## a-Ga23Ge10Se67 (at.%)
ML-r2SCAN with HSE06's shift results
remark: a learned potential made the glass; this method failed a lab check
estimated band gap energy by the Tauc method: 1.56 eV

## a-Nb5Te75Se20 (at.%)
ML-r2SCAN with HSE06's shift results
remark: a learned potential made the glass; this method failed a lab check
estimated band gap energy by the Tauc method: 0.58 eV

## a-(SiO2)0.925(La2O3)0.075
ML-r2SCAN with HSE06's shift results
remark: a learned potential made the glass; this method failed a lab check
estimated band gap energy by the Tauc method: 6.63 eV

## amorphous Sr54Y26W20 oxide
ML-r2SCAN with HSE06's shift results
remark: a learned potential made the glass; this method failed a lab check
estimated band gap energy by the Tauc method: 4.40 eV

## amorphous Si45B28Y27 oxide
ML-r2SCAN with HSE06's shift results
remark: a learned potential made the glass; this method failed a lab check
estimated band gap energy by the Tauc method: 6.64 eV

## a-(In2O3)0.556(HfO2)0.387(Ga2O3)0.056
ML-r2SCAN with HSE06's shift results
remark: a learned potential made the glass; this method failed a lab check
estimated band gap energy by the Tauc method: 2.79 eV

## a-(Al2O3)0.493(GeO2)0.507
ML-r2SCAN with HSE06's shift results
remark: a learned potential made the glass; this method failed a lab check
estimated band gap energy by the Tauc method: 4.64 eV

## amorphous N53Al47 oxide
ML-r2SCAN with HSE06's shift results
remark: a learned potential made the glass; this method failed a lab check
estimated band gap energy by the Tauc method: 4.64 eV